Estimates for ideal, clean interfaces

hexagonal Co (10-11) with a CaTi₂O₄ (001) overlayer was studied in estimated r²SCAN+rVV10, where its work of separation per unit area equals 2.47 J/m².

Fm-3m LaMg3(111) on Fm-3m SrF2(111) was studied in estimated r²SCAN+rVV10 (remark: this method failed a lab check: work of separation), where its work of separation per unit area equals 0.54 J/m².

Within estimated r²SCAN+rVV10, TlAgTe (100) with a Mo₂C (010) overlayer (remark: this method failed a lab check: work of separation) is found to have a work of separation per unit area of 1.78 J/m².

trigonal SiO₂ (10-10) with a PdHg (110) overlayer was studied in estimated r²SCAN+rVV10 (remark: this method failed a lab check: work of separation), where its work of separation per unit area equals 1.53 J/m².

SrCl₂ (111) with a Sr (10-10) overlayer was studied in estimated r²SCAN+rVV10 (remark: this method failed a lab check: work of separation), where its work of separation per unit area equals 0.25 J/m².

Within estimated r²SCAN+rVV10, Cu₃Sn (100) with a ThTe (110) overlayer is found to have a work of separation per unit area of 1.69 J/m².

Within estimated r²SCAN+rVV10, I4/mmm TiH2(101) on I4/m Nb4N5(100) is found to have a work of separation per unit area of 2.03 J/m².

BaCO₃ (100) with a SiC (111)B [F-43m] overlayer was studied in estimated r²SCAN+rVV10, where its work of separation per unit area equals 0.95 J/m².